* K₃Ca₂RuO₆ (Pbam, no. 55): ML-HSE06 predicted energy band gap 2.91 eV
* TbInZrS₅ (P1̄, no. 2): ML-HSE06 (remark: 4f levels left out) predicted energy band gap 2.00 eV
* Sn₄TeO₅ (C2/m, no. 12): ML-HSE06 predicted energy band gap 0.61 eV
* Mn₈RuPt₇ (I4/mmm, no. 139): ML-HSE06 predicted energy band gap 0.00 eV
* K2Sb3O7 (P-1): ML-HSE06 predicted energy band gap 3.18 eV
* Sn₁₃Se₃ (Pmma, no. 51): ML-HSE06 predicted energy band gap 0.00 eV
* CdBeTe₂ (Cm, no. 8): ML-HSE06 predicted energy band gap 2.44 eV
* TiMnRhAl (P2₁, no. 4): ML-GW (G0W0 from r²SCAN) predicted energy band gap 0.30 eV
* GeMo2O6 (P42/mnm): ML-HSE06 predicted energy band gap 1.17 eV
* YAlF₆ (R3̄, no. 148): ML-HSE06 predicted energy band gap 9.86 eV
* TlGe₂P₄ (I4̄2m, no. 121): ML-HSE06 predicted energy band gap 0.00 eV
* LiCaP (P4/nmm, no. 129): ML-HSE06+D3 predicted energy band gap 1.72 eV
* PdAsP (P21/c): ML-HSE06 predicted energy band gap 0.17 eV
* Rb₂AgCrS₄ (Fddd, no. 70): ML-HSE06 predicted energy band gap 0.90 eV
* Ba₄CrNb₃O₁₂ (Im3̄m, no. 229): ML-HSE06 predicted energy band gap 0.00 eV
* AlH₂SeI₃ (P2₁, no. 4): ML-HSE06 predicted energy band gap 4.16 eV
* Ca₃Mg₃Zr₂Si₂O₁₄ (P31m, no. 157): ML-HSE06 predicted energy band gap 5.59 eV
* Pb₂Mn₅O₁₂ (R3m, no. 160): ML-DD-r²SCANH with spin-orbit coupling predicted energy band gap 2.29 eV
* BiSbSiO6 (P312): ML-HSE06 predicted energy band gap 4.07 eV
* Y₈SiTe₃S₃ (R3̄m, no. 166): ML-HSE06 predicted energy band gap 0.00 eV
* Er₂Te₄O₁₁ (C2/c, no. 15): ML-PBE0 (remark: 4f levels left out) predicted energy band gap 5.48 eV
* Cu3SiO5 (R3m): ML-GW (G0W0 from r²SCAN) predicted energy band gap 1.85 eV
* K₃PaTi₂Se₆ (P1̄, no. 2): ML-HSE06 predicted energy band gap 1.19 eV
* RbBiMoO₄(SO₄) (I4̄, no. 82): ML-HSE06 predicted energy band gap 4.58 eV